# Output of a DFT surrogate for known or invented materials (not first-principles results)

| Crystal | Space group | System | Method | Result |
|---|---|---|---|---|
| Al1 Ga3 Mo2 Sc3 | P-62m, #189 | - | ML-DFT (r2SCAN) | estimated E_g (with SOC) 0.00 eV |
| O4 Rb1 Sr1 V1 | C2/m, #12 | - | ML-r2SCAN shifted to the HSE06 gap | Δn at 589 nm 0.056 |
| silver bismuth tungstate | I-4, #82 | at T = 300 K | ML-DFT (r2SCAN) | heat-capacity-weighted phonon–phonon linewidth in per cent of frequency 6.72 |
| SrMoON2 | C2221 | - | ML-r2SCAN shifted to the HSE06 gap | Δn at 589 nm 0.85 |
| ordered Mg0.2Zn0.8S | P3m1, #156 | (11-20)-oriented surface | ML-r2SCAN+rVV10 | estimated band gap energy at the crystal face 2.78 eV |
| Si1 Y1 Zn17 | R3m, #160 | - | ML-DFT (r2SCAN) | mean acoustic wave velocity 3.04 km/s |
| K3Am(PO4)2 | P-3m1 | - | ML-DFT (r2SCAN) | estimated smallest direct band-gap energy E_g,dir 0.86 eV |
| PbSn2O4 | Ama2 | - | ML-DFT (r2SCAN) | max. thickness-mode k² 4.99 % |